# Predictions of a model fitted to DFT for known or invented materials

Al2TeSCl2 (P-1) by ML-HSE06 → predicted band gap 3.52 eV
amorphous N9Si91 (2.456 g/cc) by ML-r2SCAN (remark: a learned potential made the glass) → DC dielectric constant 17.5
TaPtGa (I4mm) by ML-HSE06 → predicted band gap 0.00 eV
IrLa on amorphous SiO2 by ML-r2SCAN (remark: a learned potential made the glass; this method failed a lab check) → Φm,eff 3.07 eV